Please note that all values here are machine-learned estimates of the indicated method's results, not actual calculations or measurements. Some random noise has been added.

As for CuAl2-type W2B(101) coated with AgMg(110), with 6.6e14 N atoms per square centimetre at the boundary (remark: not checked against measurements), the relaxed work of separation (cost per unit area of detaching the film, with the impurity on the more favourable face) with ML-predicted r2SCAN comes out at about 1.9 J/m².
Here the impurity-modified work of separation for an overlayer of Os(0001) on PdCoO2(01-12) (delafossite structure) with 13.1 N atoms per square nanometre at the buried interface (remark: this method has passed no lab check, and failed one on pairs that react) is given by ML-predicted r2SCAN+rVV10 as 0.2 J/m2.
Next is the interface between Sn(100) and MoN(0001) (δ-MoN structure) containing 3.5 O atoms per square nanometre (remark: this method has passed no lab check, and failed one on pairs that react), where ML-predicted r2SCAN+rVV10 puts the separation energy per unit area (after relaxation, impurity kept on the side that minimizes the energy) at about 1.3 J/m2.
For reference, the ML-predicted r2SCAN work of separation after relaxation for Mo(110) bonded to rhombohedral perovskite-type LaAlO3(10-10) with H at an areal density of 3.6 nm^-2 in between (remark: not checked against measurements) is about 0.89 J/m².
The entry for Hf-ended HfB2(0001) (aluminium diboride structure) coated with Sb(0001), with B impurities at 1.4e15 cm⁻² at the boundary (remark: this method has passed no lab check, and failed one on pairs that react) records the ML-predicted r2SCAN+rVV10 relaxed work of adhesion as about 1.3 J/m2.
